ML estimates for real and hypothetical materials:

compound & space group & system & method & remark & result \\
\hline
(B$_{2}$O$_{3}$)$_{0.575}$(BaO)$_{0.425}$ glass & - & - & ML-r2SCAN+rVV10 & a learned potential made the glass & modulus of elasticity 43 GPa \\
yttrium gallium telluride YGa$_{3}$Te$_{6}$ & P$\bar{3}$1c & (10$\bar{1}$1) surface plane, from the bulk band edges & ML-hybrid DFT (HSE06) & - & ionization potential (IP) 5.8 eV \\
cubic ZnSe (110)/rhombohedral BaGeF$_{6}$ (01$\bar{1}$2) heterojunction & - & - & ML-r2SCAN+rVV10 with HSE06 band edges & - & valence band offset ΔE$_{v}$ (positive if lower in BaGeF$_{6}$) 5.0 eV \\
largely disordered Au$_{3}$Ca/a-ZrO$_{2}$ gate stack & - & - & ML-DFT (r2SCAN) & a learned potential made the glass & rigid work of separation 2.1 J m⁻² \\
gadolinium scandium oxide GdSc$_{15}$O$_{24}$ & R$\bar{3}$ & (11$\bar{2}$0) surface plane & ML-DFT (r2SCAN) & - & ionization potential (IP) 5.3 eV \\
F-43m BeSe(110) on I4/mmm Mn2Au(103) & - & - & ML-r2SCAN+rVV10 & this method failed a lab check & W$_{sep}$ 1.2 J m⁻² \\
V6IrGe & Pm-3 & - & ML-DFT (r2SCAN) & - & shear modulus of elasticity 108 GPa \\
Sr8CuAg2 & Cm & - & ML-DFT (r2SCAN) & - & ΔE$_{f}$ 0.0 eV per atom \\
hexagonal Hf (0001) grown on monoclinic HfS$_{3}$ (001) & - & - & ML-r2SCAN+rVV10 & this method failed a lab check & W$_{sep}$ 3.3 J m⁻² \\
RaMgC$_{2}$O$_{6}$ & R$\bar{3}$m & - & ML-hybrid DFT (HSE06) & - & high-frequency dielectric constant 2.7 \\
amorphous Si68Al22B10 oxynitride with 58% N & - & - & ML-r2SCAN+rVV10 & a learned potential made the glass & modulus of elasticity 176 GPa \\
Ba2C2O4 & Pbam & - & ML-DFT (r2SCAN) & - & optical dielectric constant calculated with r2SCAN 3.0 \\